Wherever a method is named below, the value is a machine-learned estimate of what it would give, not a calculation or measurement. Some random noise has been added.

With the estimated DFT (r2SCAN) functional, the interfacial segregation energy for Ge occupying one Si site sitting between the YZn3 (relaxed from COD 2106397) film and the Si(110) surface (remark: an idealized interface) works out to -0.2 eV.
For substitutional C next to interstitial Fe in α-germanium, the association energy for neutral pair from neutral constituents (energy released on pairing) expected from estimated hybrid DFT (HSE06) is about 1.60 eV.
The estimated hybrid DFT (HSE06) number for the association energy (energy released on pairing, with all species neutral) of the nearest-neighbour pair of one vanadium atom adsorbed on the sheet and an extra Mo atom on the monolayer in single-layer MoTe2 is about 2.35 eV.
[estimated hybrid DFT (HSE06)] The overall binding energy for a vacancy with one S and three P on neighbouring lattice sites in diamond-cubic Ge (Fd-3m) (remark: all defects neutral) is 6.8 eV.
The estimated hybrid DFT (HSE06) functional places the cumulative binding energy for a cluster of three Bi and one Te substituted next to a vacancy in silicon (remark: all defects neutral) at about 7.93 eV.
For reference, the estimated r²SCAN+rVV10 interfacial work of separation for the TiAl(101)/X1 oxyorthosilicate-structured La2SiO5(-101) interface after the addition of H at a dose of 9.7e14 cm^-2 (remark: this method failed a lab check: a work of adhesion's change between two substrates) is 0.9 J m⁻².
The value we adopt for the estimated DFT (r2SCAN) dopant segregation energy (best interface site relative to the semiconductor interior, negative if the interface is preferred) of an interface between PdCu (relaxed from COD 9008813) and Ge(100) containing substitutional P (remark: an idealized interface) is -1.2 eV.
For a system consisting of Co at an interstitial site at the junction of Ir and Si(100) (remark: an idealized interface), the estimated DFT (r2SCAN) interface segregation energy is -1.9 eV.
